Estimates from a network trained on simulations.

* Be₄SiN₄ (space group P4₂/nmc), (001) slab: ML-r2SCAN ionization energy 4.78 eV